# Machine-learning estimates for materials that may not exist (not simulated directly)

When the (100) surface of FeSnS3 [P21/c] is calculated with ML-DFT-r2SCAN, the ionization energy is 5.20 eV.
We ran ML-DFT-r2SCAN on the (310) surface of Mg4FeO5 [I4/m] and found that its ionization energy is 2.76 eV.
We ran ML-r2SCAN+rVV10 on the (10-1) surface of C16H13NO4 [P-1] and found that its ionization energy is 5.31 eV.
When the (1 1 -2) surface plane of BiRa2SbO6 [No. 12] is calculated with ML-DFT-r2SCAN, the ionization energy is 5.31 eV.
We ran ML-DFT-r2SCAN on the (1-10) surface of Eu8ZnI12O3 [P1] and found that its ionization energy is 3.20 eV.
We ran ML-DFT-r2SCAN on the (110) surface of Mg3Sc2Ge3O12 [Ia-3d] and found that its ionization energy is 6.44 eV.
We ran ML-DFT-r2SCAN on the (0 1 1) surface plane of Na2Si4O9 [No. 2] and found that its ionization energy is 5.95 eV.
When the (0 1 0) surface plane of Fe15Be5Na3HO20 [No. 2] is calculated with ML-r2SCAN+rVV10, the ionization energy is 2.90 eV.
We ran ML-r2SCAN+rVV10 on the (1 0 0) surface plane of Cr4LaSb3Se12 [No. 11] and found that its ionization energy is 5.02 eV.
When the (0 1 0) surface plane of MgRaO2 [No. 64] is calculated with ML-DFT-r2SCAN, the ionization energy is 3.31 eV.
We ran ML-r2SCAN+rVV10 on the (1 0 2) surface plane of Hg3SeS2 [No. 62] and found that its ionization energy is 5.55 eV.
When the (0 1 0) surface plane of GeSeCl2 [No. 33] is calculated with ML-DFT-r2SCAN, the ionization energy is 7.32 eV.
We ran ML-DFT-r2SCAN on the (0 0 1) surface plane of CaPO3 [No. 62] and found that its ionization energy is 5.83 eV.
We ran ML-DFT-r2SCAN on the (1 1 0) surface plane of AgGeInTe3 [No. 122] and found that its ionization energy is 5.12 eV.
We ran ML-r2SCAN+rVV10 on the (3 1 1) surface plane of SnSi2O6 [No. 60] and found that its ionization energy is 7.62 eV.
We ran ML-DFT-r2SCAN on the (1 1 0) surface plane of AgYSrSe3 [No. 63] and found that its ionization energy is 5.07 eV.
We ran ML-DFT-r2SCAN on the (3 1 0) surface plane of Cr3Fe2O12 [No. 60] and found that its ionization energy is 7.96 eV.
We ran ML-DFT-r2SCAN on the (102) surface of Ba3Mg8Cr(PO4)8 [P-1] and found that its ionization energy is 3.41 eV.
When the (011) surface of C12H13BrO3 [P21] is calculated with ML-r2SCAN+rVV10, the ionization energy is 5.65 eV.
We ran ML-DFT-r2SCAN on the (120) surface of BaGe2O4 [Pna21] and found that its ionization energy is 4.73 eV.
We ran ML-DFT-r2SCAN on the (2 1 3) surface plane of Np2TlRb2O7 [No. 139] and found that its ionization energy is 3.56 eV.
When the (1 0 1) surface plane of Ga13Sb8P5 [No. 82] is calculated with ML-r2SCAN+rVV10, the ionization energy is 4.98 eV.
When the (1 0 0) surface plane of Ba5O10As2 [No. 90] is calculated with ML-DFT-r2SCAN, the ionization energy is 3.63 eV.
When the (100) surface of MgSrO2 [I41/amd] is calculated with ML-DFT-r2SCAN, the ionization energy is 3.81 eV.
We ran ML-DFT-r2SCAN on the (1 0 1) surface plane of SnZnLi2Se4 [No. 121] and found that its ionization energy is 5.74 eV.
We ran ML-r2SCAN+U on the (0001) surface plane of Mo6Na3K2CsO12 [No. 164] and found that its ionization energy is 1.84 eV.
We ran ML-r2SCAN+rVV10 on the (001) surface of InP [P42/mnm] and found that its ionization energy is 5.32 eV.
When the (001) surface of Ba2Si3O9 [P21] is calculated with ML-DFT-r2SCAN, the ionization energy is 5.17 eV.
We ran ML-r2SCAN+rVV10 on the (0 0 1) surface plane of C13H15FO2 [No. 2] and found that its ionization energy is 5.27 eV.
When the (1 0 -2) surface plane of Al6MgCaSi3O17 [No. 11] is calculated with ML-DFT-r2SCAN, the ionization energy is 6.71 eV.
When the (1 1 1) surface plane of Rh2CoSe4 [No. 227] is calculated with ML-DFT-r2SCAN, the ionization energy is 5.13 eV.
We ran ML-DFT-r2SCAN on the (0001) surface of In3PtO6 [R-3] and found that its ionization energy is 5.14 eV.